Estimated by a model fitted to DFT

At the estimated r2SCAN+rVV10 level, Pnma PdGe(101) on Im-3m Fe(110) shows a work of separation of 3.65 J/m².
At the estimated r2SCAN+rVV10 level, Im-3m K(100) on Fm-3m NaCl(100) (remark: this method failed a lab check: work of separation) shows a work of separation of 0.16 J/m².